Predictions of a model fitted to DFT for materials that may not exist

According to an ML model of the study of adsorption in HSE06+D4 (starting from r²SCAN's structures), the (001) face of CrOsO4 (space group P21212) has an adsorption energy of CH3 by HSE06+D4 of -0.3 eV.
According to an ML model of the study of adsorption in HSE06 (starting from r²SCAN's structures), the (001) surface of Y4C2Te (space group Cmcm) has an adsorption energy of OH by HSE06 of -2.9 eV.
At the ML model of the study of adsorption in HSE06+D4 (starting from r²SCAN's structures) level, the (011) face of Mn6CrRu4W3 (space group Amm2) shows an adsorption energy of S by HSE06+D4 of -3.1 eV.
At the ML model of the study of adsorption in HSE06 (starting from r²SCAN+rVV10's structures) level, the (601) surface of Fe2IrPt8 (space group C2/m) shows an adsorption energy of O by HSE06 of 0.7 eV.
According to ML-RPBE, the (101) face of BaZnIn2O5 (space group P21) has an adsorption energy of N by RPBE of 2.3 eV.
At the ML model of the study of adsorption in HSE06 (starting from r²SCAN's structures) level, the (212) face of TiNb4Ir5 (space group P4/mmm) shows an adsorption energy of H by HSE06 of -0.9 eV.
At the ML-r2SCAN meta-GGA level, the (10-10) face of GdRhIn (space group P-62m) shows an adsorption energy of CO by r2SCAN of -1.9 eV.
At the ML model of the study of adsorption in HSE06 (starting from r²SCAN's structures) level, the (101) face of Sc2MnB6 (space group Pbam) shows an adsorption energy of H by HSE06 of -1.3 eV.
At the ML model of the study of adsorption in HSE06 (starting from r²SCAN's structures) level, the (100) surface of MgAl2O4 (space group Fd-3m) shows an adsorption energy of F by HSE06 of 1.0 eV.
At the ML-RPBE level, the (10-1) face of Nb2CuSn3 (space group C2/m) shows an adsorption energy of HCOO by RPBE of -1.4 eV.
According to ML-RPBE, the (10-11) face of Mg4IrPt2 (space group R-3m) has an adsorption energy of H by RPBE of -0.5 eV.
At the ML-RPBE level, the (010) face of Al5Ge3 (space group Cmcm) shows an adsorption energy of C by RPBE of 2.8 eV.
According to ML-BEEF-vdW, on RPBE's structures, the (10-14) face of CrRu2Rh2 (space group R-3m) has an adsorption energy of S by BEEF-vdW of -2.5 eV.
At the ML-RPBE level, the (001) face of Ba6Pd2As (space group C2/m) shows an adsorption energy of C by RPBE of 3.5 eV.
At the ML model of the study of adsorption in HSE06 (starting from r²SCAN's structures) level, the (11-20) face of Ti5AlBi3 (space group P63/mcm) shows an adsorption energy of H by HSE06 of -1.2 eV.
At the ML-RPBE level, the (112) face of Ba4Zr3Ga8Fe (space group Pmmm) shows an adsorption energy of Cl by RPBE of -2.3 eV.